# Learned estimates of DFT results for materials that may not exist

crystal	space group	system	functional	remark	result
C₁₀H₁₂N₂O₄Zn	P2/c, No. 13	(22-1)-oriented surface	ML-r²SCAN	-	surface energy γ 0.2 J m⁻²
SrB₂O₄ (strontium metaborate)	Pbcn, No. 60	N_O defect, optimal growth conditions for forming the defect	ML-r2SCAN with HSE06 band edges	further charges may be stable	formation energy (EF = Eg/2) 2.0 eV
NiSi (nickel monosilicide)	Pm-3m, No. 221	-	ML-r²SCAN	-	ρ(300 K) 24 micro-ohm cm
amorphous Te50Ni50 oxide	-	-	ML-r2SCAN with HSE06's shift	a learned potential made the glass; this method failed a lab check	estimated Tauc band gap 3.6 eV
yttrium sulfide (Y₆S₁₁)	P2/c, No. 13	-	ML-r2SCAN and r2SCAN+rVV10	-	low-frequency dielectric constant 17
strontium lanthanum scandium oxide (Sr₂LaScO₅)	P2₁, No. 4	Li_Sr defect	ML-HSE	further charges may be stable	(0/−1) defect level above the top of the valence band 0.7 eV
rubidium sodium uranium chloride (Rb₂NaUCl₆)	Pm, No. 6	-	ML-HSE	-	electronic part of the relative permittivity (εel) 2.6
BaYTi2O6	C2/m	-	ML-r2SCAN+U	-	compression modulus 152 GPa
Si2LaO4P	P63/m	(10-10) surface	ML-r2SCAN+rVV10	-	surface energy γ 0.9 J m⁻²
calcium indium gallium telluride (CaInGaTe₄)	I23, No. 197	for T = 300 K	ML-r2SCAN+rVV10	-	isotope-pure lattice thermal conductivity (LTC) 0.7 W/(m K)
ordered Zn₀.₅Cd₀.₅In₃AsSe₄	Immm, No. 71	-	ML-r2SCAN+rVV10	-	modulus of rigidity (G) 29 GPa
Mg₂Sc₃PO₉	P-3, No. 147	v_O defect	ML-DD-RSH-CAM	further charges may be stable	(0/−1) defect level above the top of the valence band 7.0 eV
chalcopyrite silver gallium telluride	-	-	ML-r²SCAN	-	compression modulus 47 GPa
VPd₃/Si (100) Schottky contact	-	-	ML-r2SCAN with HSE06 band edges	this method failed a lab check	n-type Schottky barrier height 0.6 eV
CoGa14AlO24	P1	-	ML-r²SCAN	-	E_f -2.1 eV per atom
PYO₄–1L WSe₂ interface	-	-	ML-r2SCAN with hybrid band edges	a learned potential made the glass; this method failed a lab check	ΔEc (insulator relative to the semiconductor) 2.5 eV
ScAl₃ (111) on a GaAs (110) substrate	-	-	ML-r2SCAN+rVV10 with HSE06 band edges	this method failed a lab check	n-type Schottky barrier height 0.6 eV
NbAu₂/ZnO (0001) Schottky contact	-	-	ML-r²SCAN	-	interface energy per unit area -0.1 J m⁻²
intermetallic TiV₂W₅	I4/mmm, No. 139	-	ML-r²SCAN	-	compression modulus 258 GPa
Hf₃GeO₈	I-42m, No. 121	Nb_Hf defect	ML-r2SCAN with HSE06 band edges	further charges may be stable	(0/−1) defect level above the top of the valence band 4.6 eV
rubidium sodium iron oxide (Rb₃Na₄Fe₃O₈)	C2/m, No. 12	-	ML-r2SCAN+U	-	low-frequency dielectric constant 10
Sc2In2AsS5	Pc	S vacancy, in the growth that favours it most	ML-r2SCAN+rVV10 with HSE06 band edges	further charges may be stable	formation energy (EF = Eg/2) 1.2 eV
ordered K₀.₅Na₀.₅Li₃SiO₄	C2/m, No. 12	(100)-oriented surface, from the bulk band edges	ML-HSE	-	ionization potential (IP) 5.3 eV
intermetallic Mg₆AgSn	P-6m2, No. 187	-	ML-r²SCAN	-	estimated electronic band gap 0.0 eV
C₃₈H₃₄N₆	P-1, No. 2	v_N defect	ML-r2SCAN with HSE06 band edges	further charges may be stable	(+1/0) defect level above the top of the valence band 0.3 eV
intermetallic Sm₂Mo₂Ga₃	C2/m, No. 12	neutral v_Ga defect, Ga-rich	ML-r²SCAN	-	ΔEf 2.3 eV
β-Al0.5In0.5GaO3/β-Al0.25Ga1.75O3 on β-In0.25Ga1.75O3(−201)	-	-	an ML model of a dielectric-dependent hybrid+SOC	this method failed a lab check	VBO (first layer − the second layer) 0.3 eV
melt-quenched amorphous Si₀.₅₄Y₀.₃₅Al₀.₁₁O₁.₇₇	-	-	an ML model of a learned potential	-	volumetric mass density 3.4 g/cc
melt-quenched amorphous Hf₀.₈₂Sc₀.₀₉Ta₀.₀₉O₂	-	-	ML-r2SCAN with HSE06's shift	a learned potential made the glass; this method failed a lab check	estimated Tauc band gap 5.2 eV
molybdenum tin oxide (Mo₂Sn₃O₁₂)	R-3, No. 148	temperature: 300	ML-r²SCAN	-	isotropic average of the lattice thermal conductivity tensor at 300 K without isotopic disorder (phonon Boltzmann equation, r2SCAN meta-GGA) 2.6 W/(m K)
amorphous Hf50Mo50 oxide	-	-	ML-r2SCAN+rVV10	a learned potential made the glass	volumetric mass density 6.6 g/cc
intermetallic Ca₂MgRu₂	Immm, No. 71	-	ML-r²SCAN	-	compression modulus 67 GPa